- AgAu5In2 (space group Pbam): ML-r²SCAN figure of merit ρλ along the optimal transport axis 10.1 ×10⁻¹⁶ Ω m²
- HfNbP (space group P-62m): ML-r²SCAN figure of merit ρλ along the optimal transport axis 19.0 ×10⁻¹⁶ Ω m²
- Dy2RuSi6 (space group I-4): ML-r²SCAN figure of merit ρλ along the optimal transport axis 32.2 ×10⁻¹⁶ Ω m²
- BaIr2Al9 (space group P6/mmm): ML-r²SCAN figure of merit ρλ along the optimal transport axis 28.1 ×10⁻¹⁶ Ω m²
- MgRhGa5 (space group P4/mmm): ML-r²SCAN figure of merit ρλ along the optimal transport axis 12.0 ×10⁻¹⁶ Ω m²
- Zn4HgPt2 (space group P63/m): ML-r²SCAN figure of merit ρλ along the optimal transport axis 9.9 ×10⁻¹⁶ Ω m²
- MgNi3Cu2 (space group Cmmm): ML-r²SCAN figure of merit ρλ along the optimal transport axis 9.0 ×10⁻¹⁶ Ω m²
- Mg6Mn9Rh5 (space group I41/a): ML-r²SCAN figure of merit ρλ along the optimal transport axis 28.4 ×10⁻¹⁶ Ω m²
- La3RuAg2 (space group Cmmm): ML-r²SCAN figure of merit ρλ along the optimal transport axis 14.9 ×10⁻¹⁶ Ω m²
- Zr4InAlC2 (space group R3m): ML-r²SCAN figure of merit ρλ along the optimal transport axis 15.4 ×10⁻¹⁶ Ω m²
- Ti2WSi6 (space group C222): ML-r²SCAN figure of merit ρλ along the optimal transport axis 16.2 ×10⁻¹⁶ Ω m²
- Sc5ZrNi4 (space group P4/mmm): ML-r²SCAN figure of merit ρλ along the optimal transport axis 8.5 ×10⁻¹⁶ Ω m²
- La5Hf2Rh2 (space group Pnma): ML-r²SCAN figure of merit ρλ along the optimal transport axis 26.2 ×10⁻¹⁶ Ω m²
- Zr2Ni2In (space group Immm): ML-r²SCAN figure of merit ρλ along the optimal transport axis 8.8 ×10⁻¹⁶ Ω m²
- Ca2CoNiSn4 (space group Fmmm): ML-r²SCAN figure of merit ρλ along the optimal transport axis 20.7 ×10⁻¹⁶ Ω m²
- Sc3NiSi3 (space group Pnma): ML-r²SCAN figure of merit ρλ along the optimal transport axis 22.7 ×10⁻¹⁶ Ω m²
- Cu2TaRh (space group P4/mmm): ML-r²SCAN figure of merit ρλ along the optimal transport axis 12.4 ×10⁻¹⁶ Ω m²
- YLa2P (space group R-3m): ML-r²SCAN+rVV10 figure of merit ρλ along the optimal transport axis 33.2 ×10⁻¹⁶ Ω m²
- La4Ru2ZnGa (space group R-3m): ML-r²SCAN figure of merit ρλ along the optimal transport axis 14.8 ×10⁻¹⁶ Ω m²
- Ag4Ge (space group I4/m): ML-r²SCAN figure of merit ρλ along the optimal transport axis 13.2 ×10⁻¹⁶ Ω m²
- Mn2VCr4P5Pd (space group Cm): ML-r²SCAN figure of merit ρλ along the optimal transport axis 27.5 ×10⁻¹⁶ Ω m²
- VCu7Ni8Pt8 (space group P3221): ML-r²SCAN figure of merit ρλ along the optimal transport axis 13.4 ×10⁻¹⁶ Ω m²
- ScCu2ZnGa2 (space group P-3m1): ML-r²SCAN figure of merit ρλ along the optimal transport axis 9.7 ×10⁻¹⁶ Ω m²
- Ca2AlTeSe5 (space group Cmc21): ML-r²SCAN+rVV10 figure of merit ρλ along the optimal transport axis 29.7 ×10⁻¹⁶ Ω m²